Estimates, from a fitted model

For each compound: ML-estimated lattice parameter a [nm]; ML-estimated mean atomic volume [Å^3]; ML-estimated highest phonon frequency [cm⁻¹]
intermetallic YHf6Sn5 (R-3m, #166) | 0.5922 22.4 220
CaZn1.6Cd0.4Sb2 (P-3m1) | 0.4481 25.9 200
CsMn2Sb2 (cesium manganese antimonide) (P-3m1, #164) | 0.4539 30.7 220
Zr0.4Ta3.6SiC3 (P63/mmc, #194) | 0.3564 12.53 740
CsLaTe2 (cesium lanthanum telluride) (R-3m, #166) | 0.4689 42.7 130
Eu0.97Na0.03Mn2As2 (P-3m1) | 0.4213 22.8 230
Zn0.15Fe0.25Al0.17Ge0.25Cd0.1PSe3 (R-3) | 0.949 24.6 500
La0.6Ce0.4Mn2.44Zn16.6In2.96 (Fd-3m, #227) | 1.185 16.86 250
Sr3GdScO6 (strontium gadolinium scandium oxide) (R-3c, #167) | 0.838 15.16 630
InMo4Se8 (indium molybdenum selenide) (F-43m, #216) | 0.994 21.0 340
intermetallic Sc0.31Ti0.69Al3 (Pm-3m, #221) | 0.4064 16.37 350
Rb1.59Ni0.97V0.41F6 (rubidium nickel vanadium fluoride) (Fd-3m, #227) | 0.984 15.50 650
VIF6 (R-3, #148) | 0.740 16.69 720
Fe2.12Ni0.88As (iron nickel arsenide) (I-4, #82) | 0.735 12.37 290
Sc3Si2Ni5 (P4/mbm) | 0.711 13.88 380
intermetallic EuSn2 (I41/amd, #141) | 0.4931 28.3 160
Nd3AlC (Pm-3m) | 0.5018 25.5 350
intermetallic Mo1.5Pt1.5Ga (Pm-3n, #223) | 0.5504 15.18 260
Sc6OsO2 (scandium osmium oxide) (P-62m, #189) | 0.758 16.56 430
NaCuN2 (sodium copper nitride) (P42/mmc, #131) | 0.3918 14.10 1400
NaC0.96P0.04 (I41/acd) | 1.035 18.20 1800
As0.2InN0.8 (P63mc) | 0.3951 17.51 550
LaB4Rh4 (P42/n, #86) | 0.714 12.54 710
SmFe1.04Mn0.96Si2 (I4/mmm) | 0.4323 15.94 410
intermetallic Al1.036Li0.0092Ni0.9068Pt0.046 (Pm-3m, #221) | 0.3242 12.23 360
NaLiSe (sodium lithium selenide) (P4/nmm, #129) | 0.4328 20.4 350
GdRu3 (R-3m) | 0.4874 16.83 260
GdFe2BRh2 (P6/mmm, #191) | 0.5168 14.07 530
Nb0.56Ti0.44Se2 (niobium titanium selenide) (P-3m1, #164) | 0.3443 21.5 320
Ba2CuMnO4 (Fm-3m) | 0.647 15.68 600
CuPdBr6 (R-3) | 0.736 27.5 250
intermetallic TaMnSn (P63/mmc, #194) | 0.5614 17.25 270